Predictions of a model fitted to DFT.

[ML-r²SCAN, quasi-harmonic to first order] SrCrO₂ (R3̄m): r²SCAN orientation-averaged coefficient of linear thermal expansion at 300 K = 10.4 ppm/°C
[ML-r²SCAN+rVV10 with HSE06 band edges] F4̄3m ZnS(111)A/Pnma SrSnO₃(010) heterojunction: valence band discontinuity ΔEv (positive if higher in ZnS) = 0.93 eV